# A fitted model's guesses for known or invented materials (not first-principles results)

1. Fd-3m PrMg2(110) on R-3m As(0001): ML-r2SCAN+rVV10 (remark: this method failed a lab check) work of separation W_sep 1.84 J/m²
2. K3Co2F7 (C2), T = 300 K: ML-r2SCAN+U+rVV10 κ_lat without phonon-isotope scattering 2.00 W m-1 K-1